Estimated by a model fitted to DFT

According to estimated r2SCAN, Fe_Ti–V_Ti pair, q = 0 in TiO2 in P42/mnm (rutile) has a migration barrier of 2.08 eV.

According to estimated HSE06, substitutional F on the S sublattice diffusing with a S vacancy in charge state +1 in ZnS (zinc-blende) has a migration barrier of 2.59 eV.

According to estimated HSE06, migration of interstitial Br in Y3Al5O12 in Ia-3d (garnet, charge +1) has a migration enthalpy of 1.05 eV.

At the surrogate HSE06 level, the Ba_In–V_In complex with charge -4 in bixbyite In2O3 shows an energy barrier for diffusion (excluding formation) of 2.36 eV.

According to surrogate r2SCAN, interstitial H, q = -1 in SiO2 in P3221 (α-quartz) has a diffusion barrier of 0.85 eV.

According to surrogate r2SCAN, Be migration by the interstitial mechanism in ZrO2 in P42/nmc (tetragonal, charge +2) has a migration enthalpy of 1.22 eV.

At the ML-estimated r2SCAN level, vacancy-mediated Ta diffusion in SiC in P63mc (4H, on Si's site, paired with a vacancy of Si, charge +2) shows a kinetic barrier to long-range diffusion of 5.3 eV.

At the surrogate r2SCAN level, interstitial Te in the 0 charge state in rhombohedral YOF shows a migration enthalpy of 1.21 eV.

At the ML-r2SCAN level, Cl on interstitial sites, q = +1 in WS2 in P63/mmc (bulk 2H) shows a migration barrier of 0.88 eV.

According to estimated HSE06, I in interstitial configuration with charge +1 in bixbyite Y2O3 has a migration barrier of 1.33 eV.

According to ML-estimated r2SCAN, In atom at an interstitial site, q = +1 in WSe2 in P63/mmc (bulk 2H) has a hopping barrier for long-range diffusion of 1.38 eV.

At the ML-estimated HSE06 level, interstitially diffusing Re in charge state +1 in HfSiO4 in I41/amd (zircon-type) shows a long-range migration barrier of 1.54 eV.

At the ML-estimated r²SCAN level, vanadium diffusing interstitially in tetragonal SnO (q=+2) shows a migration barrier of 0.95 eV.

According to estimated r2SCAN, Be interstitial in charge state 0 in BAs in F-43m (zinc-blende) has a hopping barrier for long-range diffusion of 1.07 eV.

At the estimated r2SCAN level, H_i in Pt (fcc) shows a migration barrier of 0.67 eV.

At the ML-r2SCAN level, Na on Mg moving with a neighbouring V_Mg, q = -3 in MgO in Fm-3m (rock-salt) shows a migration enthalpy of 2.04 eV.

At the estimated HSE06 level, the Mn interstitial [0] in LiTaO3 (rhombohedral) shows a long-range migration barrier of 0.91 eV.

At the surrogate DFT-HSE06 level, diffusion of interstitial vanadium in diamond-cubic carbon (+2 charge state) shows a migration barrier of 2.4 eV.

According to ML-r2SCAN, Cl migration by the vacancy mechanism in InP in F-43m (zinc-blende, on P's site, paired with a vacancy of P, charge +3) has a migration barrier of 2.23 eV.

According to ML-predicted r2SCAN, the +3 state of Bi_i in InGaAs2 in P-4m2 (ordered zinc-blende) has a migration enthalpy of 1.25 eV.

At the estimated r2SCAN level, niobium hopping via vacancies in ZnO in P63mc (wurtzite, on Zn's site, paired with a vacancy of Zn, charge +1) shows a migration enthalpy of 1.78 eV.

According to estimated HSE06, mobile interstitial Mo with charge +4 in rutile GeO2 has an energy barrier for diffusion (excluding formation) of 1.85 eV.

At the ML-estimated r2SCAN level, interstitial Ge, q = +1 in BN in P63/mmc (hexagonal) shows a hopping barrier for long-range diffusion of 0.32 eV.

At the ML-HSE06 level, the +1 state of P(O) diffusing via V(O) in polar orthorhombic HfO2 shows a diffusion barrier of 1.71 eV.